Estimated by a model fitted to DFT

- platinum(111) [Fm-3m]/potassium tetrachloropalladate(II) (100) [P4/mmm] junction: estimated r²SCAN+rVV10 (remark: this method failed a lab check: work of separation) work of separation (WoS) 0.36 J/m2